Surrogate-model predictions for materials that may not exist (not calculations)

[ML-r2SCAN meta-GGA] K2ThS3 (P1): electronic permittivity by r2SCAN = 4.2
[ML-r2SCAN meta-GGA] La₅Al₁₁O₂₄ (P1, #1): electronic permittivity = 3.3
[ML-r2SCAN meta-GGA] BaYO(BO₃) (C2/m, #12): electronic permittivity by r2SCAN = 3.3
[ML-r2SCAN meta-GGA] Cs₂GdIn₂H₃Cl₈ (Pnma, #62): electronic permittivity = 3.0
[ML-r2SCAN meta-GGA] ScGaF₆ (R3̄, #148): electronic permittivity = 2.2
[ML-r2SCAN meta-GGA] NaCd₂GaO₄ (I4̄2m, #121): electronic permittivity by r2SCAN = 4.0
[ML-r2SCAN meta-GGA] scheelite holmium orthovanadate: electronic permittivity by r2SCAN = 4.7
[ML-HSE06 hybrid DFT] VMoF8 (Amm2): electronic permittivity = 2.6
[ML-HSE06 hybrid DFT] La₃AuGeS₇ (P6₃, #173): electronic permittivity = 6.6
[ML-r2SCAN+U] NaCuSnTiO4 (P21/m): electronic permittivity = 5.8
[ML-r2SCAN meta-GGA] YAg2AlS4 (I222): electronic permittivity by r2SCAN = 6.9
[ML-r2SCAN meta-GGA] ditellurium pentoxide (P2₁, #4): electronic permittivity = 4.5
[ML-r2SCAN meta-GGA] BiAlSe3 (Ama2): electronic permittivity by r2SCAN = 7.4
[ML-r2SCAN meta-GGA] FeGaSiO5 (P-6m2): electronic permittivity = 3.9
[ML-r2SCAN and HSE06] Y₇LuCu₄Pd₄O₂₄ (P2₁/c, #14): electronic permittivity = 5.8
[ML-r2SCAN meta-GGA] LaBe2Ge2N5 (R3): electronic permittivity = 5.7
[ML-HSE06, on the structure from r2SCAN] yttrium borate (P6₃/mmc, #194): electronic permittivity in HSE06 = 3.0
[ML-r2SCAN meta-GGA] Sm₁₇Al₁₅O₄₈ (P1̄, #2): electronic permittivity = 4.1
[ML-r2SCAN meta-GGA] Cd₄BeSe₅ (I4̄, #82): electronic permittivity = 6.4
[ML-r2SCAN and r2SCAN+rVV10] GeSeS (I4₁/acd, #142): electronic permittivity = 5.5
[ML-r2SCAN meta-GGA] Mg23Zn8ReTe32 (P-42m): electronic permittivity by r2SCAN = 5.8
[ML-HSE06 hybrid DFT] C₁₅H₁₇AgN₂O₂S (P1̄, #2): electronic permittivity = 3.0
[ML-r2SCAN meta-GGA] ordered Cd₀.₅Mg₀.₅Te (Pna2₁, #33): electronic permittivity = 5.9
[ML-HSE06 hybrid DFT] SrTiB4Mo2O12 (P21): electronic permittivity = 3.8